Compound	Symmetry	Case	Method	γ_surf [J m⁻²]
HgNb2S4	R-3m	(01-12) surface	ML-r²SCAN+rVV10	0.65